ML-r2SCAN+rVV10 predicts that Cd₃PF₂Cl (P1̄) has an electron DOS effective mass of 0.30 m₀.
ML-DFT-r2SCAN predicts that EuBe3O4 (P-62c) has an electron DOS effective mass of 0.42 m₀.
ML-DFT-r2SCAN gives RbYbAs₂O₇ (P2₁/c) an electron DOS effective mass of 15.3 m₀.
ML-r2SCAN+U predicts that FrFeP3O9 (Cmcm) has an electron DOS effective mass of 8.4 m₀.